Estimates, from a fitted model

ML-estimated bandgap [eV]:
Sn5RbBO12 3.7
InFeS 0.62
Fm-3m K2Os0.98Ru0.02Br6 1.8
Ga0.65In0.35As0.113Sb0.887 0.45
Sm2GeS5 2.3
TbSeBr 2.8
FeTeAs 0.28
Ag3Fe2In3S8 1.6